Predictions of a model fitted to DFT for known or invented materials.

Compound; Symmetry; Method; Single-crystal elastic constant C44 [GPa]
Pd2AlSn2; No. 12; ML-r2SCAN; 46.0
Bi2Te2Se; No. 160; ML-r2SCAN+rVV10 and r2SCAN; 17.5
SrSn2B4Ir7; No. 164; ML-r2SCAN; 70.4
BaCr7Ga7S9; No. 29; ML-r2SCAN; 36.2
SrSc2Ag2; No. 139; ML-r2SCAN; 20.5
Y3PAs4; No. 65; ML-r2SCAN; 40.4
Sr8LiNi16Sn3As12; No. 164; ML-r2SCAN; 30.9
SrAlZn2; Cmcm; ML-r2SCAN; 30.3
La8H11NTe7; No. 2; ML-r2SCAN+rVV10; 27.5
Mn12Al2RuRh3; No. 38; ML-r2SCAN; 81.4
MgZnSn; No. 129; ML-r2SCAN; 13.6
La2Pd4AuGa3; No. 115; ML-r2SCAN; 23.4
AlHPO3; No. 14; ML-r2SCAN; 44.8
Ir5Al6; No. 71; ML-r2SCAN; 112.2
SiNi8As3; No. 36; ML-r2SCAN; 59.1
Al9Ga10Rh3; No. 6; ML-r2SCAN; 48.3
YbAu6In; No. 123; ML-r2SCAN; 19.0
ordered TiGa0.75Al0.25; No. 123; ML-r2SCAN; 111.8
HfZrCPt; No. 186; ML-r2SCAN; 68.3
BaV4As3; No. 123; ML-r2SCAN; 34.7
Co3NiGa4; P4/mmm; ML-r2SCAN; 115.8
K2NaMnF6; No. 139; ML-r2SCAN; 25.7
In4CoGe3; No. 123; ML-r2SCAN; 17.3
BPd2Cu2; No. 12; ML-r2SCAN; 60.8
Y2NbSn6; No. 164; ML-r2SCAN; 30.2
Ta3Mo2Pt; No. 123; ML-r2SCAN; 67.1
BaY2IrO8; No. 65; ML-r2SCAN+U; 41.0
Mg3HfIn4; I4/mmm; ML-r2SCAN; 27.2
Li6MgO4; No. 63; ML-r2SCAN; 62.0
Sr6Ag6Pt11Au; P-1; ML-r2SCAN; 38.2
YCoW2O8; No. 2; ML-r2SCAN+U; 52.8
Bi9H6DyN3O7; P-1; ML-r2SCAN+rVV10; 17.6